Machine-learning estimates, not calculations

formula & space group & case & method & result \\
\hline
zinc-blende GaAs & - & Be on Ga's site next to interstitial Cl & surrogate HSE06 & fixed-charge binding energy for Be_Ga(-1) + Cl_i(-1) → Be_Ga–Cl_i(-2) 0 eV \\
sapphire (Al2O3) & - & substitutional Sn on the Al sublattice beside C substituting for O & estimated HSE06 & pair binding energy (C_O(-2) + Sn_Al(-1) → C_O–Sn_Al(-3)) 0.07 eV \\
monoclinic HfO2 & - & nearest-neighbor pair of a Li_i interstitial and a hafnium interstitial & ML-predicted HSE06 & pair binding energy (Hf_i(+2) + Li_i(+1) → Hf_i–Li_i(+3)) -0.14 eV \\
wurtzite GaN & - & complex of a single Ba atom replacing Ga and the Ca-on-Ga substitution at nearest-neighbour separation & surrogate HSE06 & binding energy (Fermi level at mid-gap) -0.31 eV \\
alpha-quartz SiO2 & - & nearest-neighbor pair of interstitial H and P in place of one Si atom & ML-HSE06 & E_B (neutral) 4.17 eV \\
silicon & - & O_Si-Co_i pair & ML-predicted HSE06 & binding energy of the pair in charge state 0 1.6 eV \\
monoclinic O$_2$Zr & P2$_1$/c & complex of the vanadium interstitial and Zr-site Y & ML-estimated hybrid DFT (HSE06) & complex binding energy (positive means attraction) for Y$_{\mathrm{Zr}}$′ + vanadium$_{\mathrm{i}}$′ → (Y$_{\mathrm{Zr}}$-vanadium$_{\mathrm{i}}$)′′ 0.04 eV \\
4H-SiC & - & extra, interstitial Fe atom paired with interstitial O & surrogate HSE06 & binding energy (positive if they attract) (between neutral defects) 1.15 eV \\
A-type La2O3 & - & manganese substituting for lanthanum beside hafnium in place of one lanthanum atom & ML-predicted HSE06 & binding energy (positive if they attract) (Fermi level at mid-gap) 0.35 eV \\
InGaZnO4 & P2/m & complex of Br at an O site and a Sn atom occupying an In site, an ordered alloy & surrogate HSE06 & equilibrium binding energy at the conduction band's bottom -0.58 eV \\
wurtzite AlN & - & interstitial O atom immediately neighbouring Sb occupying one Al site & ML-estimated HSE06 & charge-conserving binding energy for Sb_Al(+2) + O_i(0) → Sb_Al–O_i(+2) 0.02 eV \\
HfZrO4 & Pc & first-neighbour pair formed by Li substituting for Zr and the Ge_Hf substitutional defect, an ordered alloy & estimated HSE06 & pair binding energy for a Fermi level at mid-gap 0.42 eV \\
Ge-I & - & Al_Ge-Cr_i complex & ML-HSE06 & binding energy when E_F lies at the conduction band's bottom 0.55 eV \\
Si2N2O & Cmc21 & Ba_Si-Mg_Si complex & estimated HSE06 & binding energy at E_F = the conduction band's bottom -1.72 eV \\
β-Ga2O3 & - & nearest-neighbor pair of a Ti_Ga substitution and Mo at a Ga site & surrogate HSE06 & binding energy (positive if they attract) (Fermi level at mid-gap) -0.32 eV \\